Estimates only: a machine-learned model predicted what each named method would give, and no value below is a calculation or measurement. Some random noise has been added.

For Y-site Ni adjacent to Y-site Ti (Ni_Y–Ti_Y) in cubic yttrium sesquioxide (Ia-3, no. 206), ML-estimated HSE gives the binding energy (positive if they attract) (between neutral defects) as 0.99 eV.
Next is the Mn interstitial complexed with the Ag interstitial in disilicon dinitride oxide (Cmc21), where ML-estimated HSE puts the binding energy of the complex (neutral pair from neutral constituents, > 0 is attractive) at 0.8 eV.
For reference, the ML-estimated HSE binding energy of the complex (energy cost of separating the pair) for neutral defects for interstitial Co next to interstitial W in alpha-quartz GeO2 (P3121) is 1.8 eV.
Property: E_b (positive means attraction) for neutral defects; system: a vacancy of Hf next to Cd on Si's site in HfSiO4 (I41/amd); ML-estimated HSE value: 3.0 eV.
With exchange and correlation described by ML-estimated HSE, the binding energy (cost of moving the two defects far apart, all species neutral) for a defect pair in monolayer molybdenum diselenide with an adsorbed manganese atom next to an added platinum atom on top of the layer is about 0.94 eV.
With exchange and correlation described by ML-estimated HSE, the complex binding energy for neutral pair from neutral constituents (> 0 is attractive) for the N(As)–V(As) center in AlAs is about 0.90 eV.
System: Pd replacing In complexed with a P vacancy in InP (indium phosphide); functional: ML-estimated HSE; binding energy (neutral pair from neutral constituents, energy released on pairing): 0.9 eV.
What does ML-estimated HSE give for the association energy (isolated defects minus complex) for neutral defects of Si on O's site next to interstitial Au in monoclinic HfO2 (P21/c)? 2.1 eV.
With exchange and correlation described by ML-estimated HSE, the binding energy (positive if they attract) (between neutral defects) for a palladium–aluminum defect pair (Pd$_{\mathrm{Al}}$–Al$_{\mathrm{i}}$) in alpha-Al$_2$O$_3$ is about 4.2 eV.
Based on ML-estimated HSE, the pair binding energy for neutral pair from neutral constituents (> 0 is attractive) for a bromine atom occupying an arsenic lattice site next to a nickel interstitial defect in B3 aluminium arsenide is estimated at 0.6 eV.
At the ML-estimated HSE level, the binding energy (separated minus paired, all defects neutral) for nickel substituting for Te and one antimony atom in place of a host Te atom in adjacent positions in the monolayer molybdenum ditelluride lattice is 1.1 eV.
The ML-estimated HSE number for the association energy (energy cost of separating the pair) for neutral pair from neutral constituents of a defect pair of Au in an interstitial position and Sb incorporated on the Al sublattice (Au_{i}–Sb_{Al}) in zinc-blende AlAs is 1.5 eV.
For As on O's site next to interstitial C in cubic Y2O3 (Ia-3), we find the ML-estimated HSE pair binding energy (neutral pair from neutral constituents, > 0 is attractive) to be 2.23 eV.
The entry for the nearest-neighbour pair of a single lithium atom replacing W and a single W vacancy in monolayer tungsten diselenide records the ML-estimated HSE defect-pair binding energy (all species neutral, positive for attraction) as about 1.0 eV.
The table lists the ML-estimated HSE binding energy Eb (neutral pair from neutral constituents, positive means attraction) for O-site Si neighboring a missing La atom in hexagonal lanthanum sesquioxide as 5.0 eV.
